Estimated by a model fitted to DFT

Crystal, Theory, Remark, Result
R-3m PdCoO2(01-12) on Pna21 ZnCl2(110), ML-estimated r²SCAN+rVV10, this method failed a lab check: work of separation, work of separation (WoS) 0.67 J m⁻²
β-W(100) on B2 TiTc(100), ML-estimated r²SCAN+rVV10, -, work of separation (WoS) 6.05 J m⁻²
P4/mmm NbRu(111) on C2/m As2Te3(001), ML-estimated r²SCAN+rVV10, this method failed a lab check: work of separation, work of separation (WoS) 3.04 J m⁻²
monoclinic Ga₂O₃(100) on cubic ZnFe₂O₄(100), ML-estimated r²SCAN+rVV10, -, work of separation (WoS) 1.36 J m⁻²
hexagonal HfB₂(112̄0) on CsCl-type ThTe(100), ML-estimated r²SCAN+rVV10, -, work of separation (WoS) 3.91 J m⁻²
bcc Mo(111) on cubic TiW(100) [bcc (100)], ML-estimated r²SCAN+rVV10, -, work of separation (WoS) 4.8 J m⁻²
Fm-3m Ir(111) on Fm-3m GeTe(110), ML-estimated r²SCAN+rVV10, this method failed a lab check: work of separation, work of separation (WoS) 2.5 J m⁻²
orthorhombic RuB₂(110) on cubic Tl₂PtCl₆(110), ML-estimated r²SCAN+rVV10, this method failed a lab check: work of separation, work of separation (WoS) 0.76 J m⁻²
tetragonal ZrH₂(101) on hexagonal SrPd₅(112̄1), ML-estimated r²SCAN+rVV10, -, work of separation (WoS) 2.66 J m⁻²
La(111)–Ti-terminated Ti₂AlN(0001) interface, ML-estimated r²SCAN+rVV10, "this method has passed no lab check, and failed one on pairs that react", interfacial cleavage energy 2.9 J m⁻²
cubic CoAl(110) on tetragonal AlInP₂(112) [zincblende (110)], ML-estimated r²SCAN+rVV10, this method failed a lab check: work of separation, work of separation (WoS) 2.08 J m⁻²
cubic ZrN(100) on rhombohedral MgCN₂(011̄2), ML-estimated r²SCAN+rVV10, this method failed a lab check: work of separation, work of separation (WoS) 1.44 J m⁻²
hexagonal TaSi₂(101̄0) on hexagonal PtSb(101̄0), ML-estimated r²SCAN+rVV10, -, work of separation (WoS) 2.22 J m⁻²
trigonal BaMg₂Bi₂(0001) on cubic SrF₂(111), ML-estimated r²SCAN+rVV10, -, work of separation (WoS) 0.58 J m⁻²
CaCu5-type YCo₅(0001) on hexagonal BaAg₅(0001), ML-estimated r²SCAN+rVV10, -, work of separation (WoS) 2.72 J m⁻²
hexagonal Al₅C₃N(0001) on cubic MgAl₂O₄(111), ML-estimated r²SCAN+rVV10, -, work of separation (WoS) 2 J m⁻²
Ru(0001) on LaGaO3(010) (orthorhombic perovskite structure), ML-estimated r²SCAN+rVV10, this method failed a lab check: a work of adhesion's change between two substrates, interfacial cleavage energy 2.24 J m⁻²
Pnma YAlO3(100) on Pm-3m Sr3BiN(110), ML-estimated r²SCAN+rVV10, -, work of separation (WoS) 1.09 J m⁻²
tetragonal CuAu(110) on orthorhombic Cs₂S₃(110), ML-estimated r²SCAN+rVV10, this method failed a lab check: work of separation, work of separation (WoS) 0.59 J m⁻²
cubic Ti₂C(110) on orthorhombic Sr₂In₂O₅(100), ML-estimated r²SCAN+rVV10, this method failed a lab check: work of separation, work of separation (WoS) 5.73 J m⁻²
monoclinic TiO(201) on tetragonal BaTiO₃(110), ML-estimated r²SCAN+rVV10, this method failed a lab check: work of separation, work of separation (WoS) 2.17 J m⁻²
A15 Nb₃Te(111) on rhombohedral TlSbTe₂(0001), ML-estimated r²SCAN+rVV10, this method failed a lab check: work of separation, work of separation (WoS) 1.57 J m⁻²
cubic LaS(100) on cubic ScS(100), ML-estimated r²SCAN+rVV10, -, work of separation (WoS) 0.63 J m⁻²
I4/mmm TaNi2(001) on Fm-3m Pd(111), ML-estimated r²SCAN+rVV10, -, work of separation (WoS) 4.41 J m⁻²